Surrogate-model predictions

Formula & Symmetry & Case & Method & Binding energy of the complex (energy cost of separating the pair) for ($\mathrm{Na_{Al}}$-$\mathrm{V_{Al}}$)$^{-3}$ formed from $\mathrm{Na_{Al}}^{-2}$ + $\mathrm{V_{Al}}^{-1}$ [eV] \\
\hline
alpha-Al$_2$O$_3$ & R-3c & $\mathrm{Na_{Al}}$–$\mathrm{V_{Al}}$ pair & estimated hybrid DFT (HSE06) & 0.44 \\